# Properties predicted by machine learning

Task: estimate the ML-DFT-HSE06 result for Bi2Te2Se (No. 13).
Answer: electronic polarisability 35.4 Å³ per formula unit

Task: estimate the ML-DFT-HSE06 result for C10H10O5Pb (P-1).
Answer: electronic polarisability 26.0 Å³ per formula unit